Machine-learning estimates, not calculations

We ran surrogate HSE on a pair made of a molybdenum-on-boron substitution and a strontium-on-boron substitution in c-BN (remark: shallow levels aren't counted) and found that its (3+/2+) triple donor level above the valence band is 0.07 eV. We ran ML-predicted HSE on a pair made of a lithium-on-aluminum substitution and a sodium-on-aluminum substitution in theta-Al2O3 (remark: shallow levels aren't counted) and found that its (-/2-) double acceptor level above the valence band is 1.88 eV. We ran ML-predicted HSE on a pair made of a scandium-on-hafnium substitution and interstitial nitrogen in m-HfO2 (remark: shallow levels aren't counted) and found that its (0/2-) transition level above the valence band is 2.9 eV.